Estimates, from a fitted model

Columns: ML-estimated thermal expansion coefficient [10⁻⁶/K]; ML-estimated volume per atom [Å³/atom]; ML-estimated Debye temperature [K]; ML-estimated formation enthalpy [eV/atom]; ML-estimated Young's modulus [gigapascals]
barium chromium iridium oxide (Ba13CrIr3O22) = 13.5, 17.06, 280, -2.51, 89
CaCu3Ti3.5Fe0.5O12 (space group Im-3) = 9.3, 10.10, 620, -2.48, 254
N1 O11 Se2 Y3 = 13.8, 13.55, 380, -2.29, 92
zirconium antimonide (Zr2Sb) = 10.4, 22.2, 240, -0.81, 111
As0.75Pt0.25 = 8.4, 19.39, 320, -0.41, 174
cesium barium cadmium bromide (Cs3BaCd2Br9) = 29.8, 36.7, 140, -1.85, 23.9
potassium manganese copper oxide (K6Mn3CuO10) = 19.4, 15.72, 350, -1.82, 64
hafnium platinum oxide (Hf3PtO8) = 5.4, 11.46, 420, -3.00, 241